According to ML-r2SCAN+rVV10, NiCoMnMo4B7N7SeS7I3Cl3 (P-3, #147) has a min(E_non-FM) − EFM of -4 meV per magnetic atom.

At the ML-r²SCAN level, C19H19NO (Cc) shows a vl of 3.7 km/s.